Surrogate-model predictions

TiGa3(101) (I4/mmm) on top of FeSn(10-10) (P6/mmm) was studied in ML-predicted r2SCAN+rVV10, where its work of separation W_sep equals 2.3 J/m2.
MnTe(0001) (P6_3/mmc) on top of YCuS2(101) (Pnma) was studied in ML-predicted r2SCAN+rVV10, where its work of separation W_sep equals 0.8 J/m2.
Within ML-predicted r2SCAN+rVV10, R-3m PtCoO2(0001) on I4/mcm Ta2Ni(101) is found to have a work of separation W_sep of 6.8 J/m2.
Within ML-predicted r2SCAN+rVV10, CdS(110) (F-43m) on top of ScNiSb(100) (F-43m) is found to have a work of separation W_sep of 1.1 J/m2.